Estimated by a model fitted to DFT

crystal, theory, remark, result
cubic NbN(100) with a WB2(0001) overlayer, surrogate r²SCAN+rVV10, -, work per unit area to separate the interface into two free surfaces 3.45 J/m^2
LaCu2(10-11) with a ScPd3(100) overlayer, surrogate r²SCAN+rVV10, -, work per unit area to separate the interface into two free surfaces 3.12 J/m^2
hexagonal ZnS(0001)B with a Nd2O3(0001) overlayer, surrogate r²SCAN+rVV10, -, work per unit area to separate the interface into two free surfaces 0.95 J/m^2
Co(0001) on a ZrC(001) substrate, surrogate r²SCAN+rVV10, "this method has passed no lab check, and failed one on pairs that react", reversible work per unit area to separate the interface into two free surfaces 2.99 J/m^2